Machine-learning estimates, not calculations

formula & functional & work of separation [J/m²] \\
\hline
Cmcm YGe(001) on Cmcm Y3Ge4(001) & ML-predicted r2SCAN+rVV10 & 2.5 \\